Estimates for ideal, clean interfaces

We ran ML-r²SCAN+rVV10 on cubic tantalum nitride (100) on top of tetragonal Gd2BiO2 (103) and found that its work per unit area to separate the interface into two free surfaces is 1.9 J/m². We ran ML-r²SCAN+rVV10 on titanium dioxide (101) (I41/amd) on top of orthorhombic ScAlN2 (100) [wurtzite (11-20)] and found that its work per unit area to separate the interface into two free surfaces is 1.7 J/m².